Rough figures, taken from calculations and perturbed at random.

The short answer is that the approximate HSE06+SOC hole barrier from the first layer into the second for AlAs0.4375P0.5625/GaP0.875Sb0.125 on GaAs(110) is -0.56 eV.
The short answer is that the approximate r2SCAN with hybrid band edges electron barrier for the interface between a-Ba₀.₈La₀.₂O₁.₁ and 4H-SiC (remark: a learned potential made the glass; this method failed a lab check: barrier for electrons) is about -0.30 eV.
The value we adopt for the approximate r2SCAN with HSE06 band edges hole barrier of TiAl deposited on ZnS (110) (remark: this method failed a lab check: a barrier's change between two contacts on one III–V crystal; this method failed a lab check: a barrier's change between two nitrides or other such compounds on Si or Ge) is about 3.1 eV.
For the binding energy (positive if they attract) (between neutral defects) of As_Te-As_Te in zinc-blende cadmium telluride (F4̄3m) (remark: the host may rearrange around As_Te–As_Te(0)), approximate HSE06 yields 0.67 eV.
For the binding energy (positive if they attract) (Fermi level at the conduction band's bottom) for S_As-S_As in cubic gallium arsenide (remark: the host may rearrange around S_As–S_As(0)), the approximate HSE06 value is 0.1 eV.
In approximate r2SCAN, the segregation energy per defect associated with a Σ5(310) Cu grain boundary with C at interstitial site 1 and O at the loose substitutional site is -0.73 eV.
Property: migration barrier (in all three dimensions); system: interstitial germanium (Geᵢ) diffusion in YAG (Ia3̄d, garnet, q = +4) (remark: r2SCAN's barrier changed by -0.59 eV from the smaller supercell to the larger, so it may not be converged in the cell's size; In r2SCAN a form with the displaced host atom further from the guest, or the host further rearranged, lies up to 0.6 eV below the lowest compact form); approximate r2SCAN value: about 1.0 eV.
Modelling interstitial fluorine (Fᵢ) diffusion in zirconia (P2₁/c, monoclinic, q = -1) (remark: The lowest form's or the saddle's largest moves, in the smaller cell and then in HSE06, add up to over 0.8 Å, so HSE06's value is less sure) with approximate HSE06, one finds that the migration barrier (within the (1 0 0) plane) is 1.03 eV.
With approximate HSE06, the binding energy (positive if they attract) (between neutral defects) for P_S-C_S in 2H-molybdenum disulfide (P6₃/mmc) is 0.62 eV.
We report the approximate PBE0 transition level above valence band (0/-1) for Y_Al-Ti_Al in α-alumina as 6.2 eV.
As for Ge on Si's site next to Sb on Si's site in diamond cubic Si (Fd-3m), the binding energy (positive if they attract) (between neutral defects) with approximate HSE06 comes out at 0.01 eV.
Approximate r2SCAN with HSE06 band edges predicts the hole barrier for Re on CdTe(001) (remark: this method failed a lab check: a barrier's change between two contacts on one III–V crystal; this method failed a lab check: a barrier's change between two nitrides or other such compounds on Si or Ge) to be about 0.41 eV.
If you need the energy relative to the main interface site (in place of Ge, in the second atomic layer of Si0.5Ge0.5) for In in place of Ge or Si at the interface of Si0.5Ge0.5 on Si(001) (1.69×10¹⁴ per cm²) (remark: the alloy is an ordered stand-in), approximate r2SCAN gives 0.04 eV.
Estimated metastable transition level below conduction band (+2/+1) for Mg_Hf-C_O in HZO (Pc, compositionally ordered alloy) (approximate HSE06): 2.03 eV.
Modelling the Rh host with P solute at T = 800 K with approximate r2SCAN, one finds that the free energy of segregation to grain boundaries is -1.2 eV.
